{"formula": "amorphous As29Te28Ge24Se13Si6", "xc": "ML-r2SCAN+D3", "remark": "a learned potential made the glass", "formation energy [eV/atom]": 0.03}
{"formula": "amorphous SrO-SiO2-Al2O3-TiO2 (molar ratio 46.9:30.9:14.3:8)", "xc": "ML-r²SCAN", "remark": "a learned potential made the glass", "formation energy [eV/atom]": -3.20}